Estimates, from a fitted model

# ML-estimated forbidden gap [electron-volts]; ML-estimated volume per atom [Å³]; ML-estimated Debye temperature [K]; ML-estimated polycrystalline bulk modulus [gigapascals]; ML-estimated melting point T_m [kelvins]
Si$_{0.9}$Ge$_{0.1}$O$_{2}$: 7.7, 12.8, 550, 45.1, 1374
YCr4Fe5B4O20: 2.1, 9.7, 620, 187, 1699
Al$_{2}$MoO$_{6}$: 3.3, 9.9, 790, 206, 1749
Li$_{4}$TeW$_{4}$O$_{17}$: 3.7, 11.1, 390, 90, 1207
Na$_{2}$CdSi$_{1.84}$Ge$_{0.16}$S$_{6}$: 3.2, 23, 250, 28.5, 997
Ga$_{0.48}$In$_{0.52}$As$_{0.76}$Sb$_{0.24}$: 0.53, 27, 260, 63, 1083
SiGa$_{6}$Te$_{10}$: 1.2, 31, 190, 31.7, 1018
Cu$_{0.01}$Ag$_{0.99}$ScSnSe$_{4}$: 0.8, 25, 190, 55, 1172
IrAg$_{6}$SeO$_{8}$: 1.1, 14.0, 230, 87, 985
CuHgOBr: 2.1, 21, 140, 39.2, 848
Cu$_{0.1588}$La$_{0.4763}$Ga$_{0.61}$Ge$_{0.38}$Se$_{2}$: 1.7, 25, 230, 45.3, 1185
Ca$_{0.02}$Mn$_{0.98}$GeN$_{2}$: 2.6, 12.1, 530, 162, 1691
Al0.91Y0.09N: 5.1, 11.0, 810, 187, 2309
La$_{3}$BrO$_{4}$: 5.2, 19.0, 310, 77, 2196
Rb$_{2}$Cu$_{3}$Si$_{0.06}$Ge$_{4.94}$O$_{14}$: 2.9, 14.4, 350, 55, 1368
CoHgSCl: 1.9, 21, 180, 36.7, 880
WSeBr4: 1.8, 30, 120, 12.1, 523
CdCu$_{2}$GeSe$_{3.7}$S$_{0.3}$: 1.3, 23, 240, 65, 1074
GePbSe$_{2}$: 0.79, 26, 170, 38.9, 918
CH$_{5}$N$_{2}$SnCl$_{3}$: 3.4, 15.4, 200, 11.2, 450
K4Hf3S14: 2.6, 24, 230, 29.2, 1116
Al$_{0.42}$Mn$_{0.58}$N: 1.6, 10.1, 650, 173, 1833
VCrS$_{4}$ (No. 225): 0.57, 17.4, 340, 46.1, 1292
Bi$_{3.96}$Sc$_{0.04}$Pb$_{7}$Se$_{13}$ (No. 12): 0.28, 29, 160, 47.0, 1077
GaN$_{0.4}$P$_{0.6}$: 1.9, 16.4, 480, 117, 1599
Sr$_{0.97}$Ba$_{0.03}$HI: 4.3, 27, 190, 22.0, 1078
Te3Ge2: 1.0, 31, 150, 23.8, 686
Rb$_{3}$Ag$_{9}$Te$_{4}$S$_{2}$: 0.9, 27, 140, 32.4, 1045
Mn$_{0.15}$Cd$_{0.85}$H$_{2}$: 2.6, 11.9, 250, 31.1, 509
CoBi0.3Sb0.7S: 0.33, 17.4, 370, 112, 1266
Zr$_{2}$Hf$_{0.97}$Sn$_{0.03}$Se$_{6}$: 1.0, 25, 210, 35.5, 1589
Ta1.96Ru0.04Fe2PbO9: 2.1, 12.2, 380, 134, 1551